Output of a DFT surrogate for known or invented materials.

ML-r²SCAN+rVV10 run on melt-quenched amorphous Sn–Zr–O–N (28.6 at.% Sn, 7.1 at.% Zr, 50.2 at.% O and 14.1 at.% N) (remark: a learned potential made the glass) finished: Young's modulus = 120 GPa
ML-r²SCAN+rVV10 run on BiGa4As3 in #173 finished: bulk modulus = 64 GPa
ML-DFT (r2SCAN) run on Ca3ScIn4 in C2 finished: bulk modulus = 43 GPa
ML-DFT (r2SCAN) run on TaCaRbS4 in #11 finished: bulk modulus = 19 GPa
ML-hybrid DFT (HSE06) run on Si3P4 in #215, Al replacing Si (Al_Si) (remark: further charges may be stable) finished: transition level above valence band (0/-1) = 0.1 eV
ML-hybrid DFT (HSE06) run on Ir2Sn3Se3 in #148, (11-26)-oriented surface, from the bulk band edges finished: ionization potential = 4.7 eV
ML-r²SCAN+rVV10 run on melt-quenched amorphous SiC:H (31 at.% Si, 65 at.% C and 4 at.% H, ρ = 2.462 g/cm³) (remark: a learned potential made the glass) finished: formation energy = 0.5 eV/atom
ML-HSEsol run on ZnGeB2O6 in #148 finished: predicted band gap = 6.2 eV
ML-HSE06 + spin-orbit coupling run on interface of InAs with In0.5Al0.5As0.8125P0.1875 grown on In0.84Al0.16As(001) (remark: this method failed a lab check) finished: hole barrier from the first layer into the second = 0.2 eV
ML-DFT (r2SCAN) run on Re3W–a-ZrO2 interface (remark: a learned potential made the glass; this method failed a lab check) finished: effective work function = 4.2 eV
ML-DFT (r2SCAN) run on V12Au3Ga in Pmmm finished: plasma frequency = 1.6 eV
ML-HSE06 + spin-orbit coupling run on interface of InP with Hg0.125Mg0.875S grown on GaAs(001) (remark: this method failed a lab check) finished: electron barrier from the first layer into the second = 0.3 eV
ML-DFT (r2SCAN) run on Mn2Ba2CsH11 in #139 finished: bulk modulus = 30 GPa
ML-r²SCAN+rVV10 run on Y5Ge2B2 in #62, (100)-oriented surface finished: surface energy = 1.3 J/m²
ML-DFT (r2SCAN) run on CaMo4Pt6 in P-6m2 finished: shear modulus = 88 GPa
ML-r²SCAN+rVV10 with HSE06 band edges run on rhombohedral Ga2O3(0001)/Sr2SnS4(100) heterojunction finished: valence offset (film less substrate) = -1.1 eV
ML-r²SCAN with HSE06 band edges run on Si(110)–NbO interface, with interfacial Mo (remark: this method failed a lab check) finished: electron barrier = 0.4 eV
ML-r²SCAN+U run on iron(III) selenate (Fe2(SeO4)3) in #148, (0001)-oriented surface finished: surface energy = 0.5 J/m²
ML-r²SCAN+rVV10 with HSE06 band edges run on BaMg6SiSnAs2 in #2, Mg-on-Si antisite defect (Mg_Si), at the chemical potential limit most favorable to the defect (remark: further charges may be stable) finished: formation energy with Fermi level in mid gap = 1.7 eV
ML-r²SCAN+rVV10 with HSE06 band edges run on ZrW2(111)/Cu2O(111) (remark: this method failed a lab check) finished: electron barrier = 0.7 eV
ML-r²SCAN+rVV10 run on Zn2SSe in #7 finished: bulk modulus = 74 GPa
ML-DFT (r2SCAN) run on Au2Cu2MgSe2S7 in #11 finished: mean electron effective mass = 0.6 electron masses
ML-r²SCAN with HSE06 band edges run on Ge(100)–YCu5 interface (remark: this method failed a lab check) finished: electron barrier = 0.3 eV
ML-DFT (r2SCAN) run on AlTa–a-HfO2 interface (remark: a learned potential made the glass; this method failed a lab check) finished: effective work function = 3.6 eV
ML-DFT (r2SCAN) run on NaB12 in #121 finished: shear modulus = 129 GPa
ML-DFT (r2SCAN) run on Ru5Zr4Ca in #123, (111)-oriented surface finished: work function = 3.6 eV
ML-r²SCAN+rVV10 run on NaBa2Te2F7 in #44 finished: bulk modulus = 38 GPa
ML-DFT (r2SCAN) run on Zn4MgTe5 in #156 finished: bulk modulus = 47 GPa
ML-DFT (r2SCAN) run on Mg6CoRu3 in R32, neutral Ru vacancy, Ru-rich finished: formation energy = 0.8 eV
ML-hybrid DFT (HSE06) run on BaTa2O6 in C2/m, (010) surface, from the bulk band edges finished: ionization potential = 7.4 eV
ML-r²SCAN+rVV10 run on monolayer phosphorene on Td-MoTe2 finished: unrelaxed work of separation = 0.3 J/m²
ML-DFT (r2SCAN) run on RhFeYAs2 in #71 finished: predicted band gap = 0.0 eV